Predictions of a model fitted to DFT for real and hypothetical materials (not simulated directly):

With ML-HSE06, we obtain for beta-ZrBaF₆ a double refraction of 0.023. Calculations on a (210) slab of InMn₃Y₃Te₇S₈ (P2₁3) with ML-r²SCAN+rVV10 yield a height of occupied surface states above the valence-band maximum (VBM) of 0.289 eV.